{"formula": "Nb4C2Se", "sg": "P-6m2", "xc": "ML-DFT (r2SCAN)", "interband ε2 (1 eV)": 45}
{"formula": "La4NiZn3 intermetallic", "sg": "P2", "xc": "ML-DFT (r2SCAN)", "interband ε2 (1 eV)": 44}
{"formula": "Cu3Si4 (copper silicide)", "sg": "C2/m", "xc": "ML-DFT (r2SCAN)", "interband ε2 (1 eV)": 29}
{"formula": "Ti7Mn9B8Rh4W4", "sg": "P-42m", "xc": "ML-DFT (r2SCAN)", "interband ε2 (1 eV)": 42}
{"formula": "SrCoPO", "sg": "P4/nmm", "xc": "ML-DFT (r2SCAN)", "interband ε2 (1 eV)": 3.9}
{"formula": "La3YPd4", "sg": "P4/mmm", "xc": "ML-DFT (r2SCAN)", "interband ε2 (1 eV)": 10}
{"formula": "Nb7AgP5", "sg": "I4/mmm", "xc": "ML-DFT (r2SCAN)", "interband ε2 (1 eV)": 46}
{"formula": "Lu3Co7Pd3Pt6", "sg": "Pnma", "xc": "ML-DFT (r2SCAN)", "interband ε2 (1 eV)": 45}